Learned estimates of DFT results for possibly hypothetical materials (not simulated directly).

| Formula | Symmetry | Method | Result |
|---|---|---|---|
| Ca4HfTi5Zn3Ru | Pmm2 | ML-DFT (r2SCAN) | bulk/shear modulus ratio 2.06 |
| Ag3TaSe2S2 | Cmm2, no. 35 | ML-r2SCAN+rVV10 | minimum phonon thermal conductivity 0.324 W/(m K) |
| Sr3Mo2O9 | R-3c, no. 167 | ML-r2SCAN shifted to the HSE06 gap | index of refraction n for 589 nm light 2.17 |
| Sc9In5Ga6Pt24 | R-3m | ML-DFT (r2SCAN) | elastic stiffness constant C11 257 GPa |